Estimates, from a fitted model

For each compound: ML-estimated bulk modulus [gigapascals]; ML-estimated highest zone-centre phonon frequency [cm⁻¹]; ML-estimated linear thermal expansion coefficient [ppm/K]; ML-estimated Debye temperature θ_D [K]; ML-estimated volume per atom [Å³]
MnHg₂: 55 170 27 155 19.79
Cs₃Sr₃ZnCl₁₁: 22.1 286 30 186 32.4
La₄Ta₂O₁₁: 128 806 9 385 14.70
Cr2Ga2C: 135 602 13 444 12.48
Ni₂SnO₄: 189 693 9 494 10.77
Sr₂HgH₄C₂N₆: 45.8 3388 18 280 12.77
Ag₂InLa₂: 54 139 15 183 26.8
Ga₂Mg₃S₁₂Si₃: 55 553 10 364 20.6